Surrogate-model predictions

## tetragonal LiOH(001) covered by orthorhombic LaOS(201)
surrogate r²SCAN+rVV10 results
work of interfacial separation: 0.42 J/m²

## cubic GaAs(111)A covered by fluorite-type HgF2(111)
surrogate r²SCAN+rVV10 results
work of interfacial separation: 2.07 J/m²